According to ML-r2SCAN+rVV10, C$_8$F$_9$Cl$_2$NO$_4$ (P$\bar{1}$, triclinic) has an electron effective mass m* of 10.9 m_0.
At the ML-r2SCAN+rVV10 level, Cs$_2$SH$_2$Se (121) (P4$_2$/m, tetragonal) shows a surface energy σ of 0.25 J/m².
At the ML-DFT (r2SCAN) level, C$_5$H$_6$N$_4$O$_3$ (P2$_1$/c, monoclinic) (at 300 K) shows an isotopically pure lattice thermal conductivity of 1.71 W/mK.
According to ML-DFT (r2SCAN), MgNa$_2$H$_4$ (C2/m, monoclinic) has an ε$_∞$ of 3.03.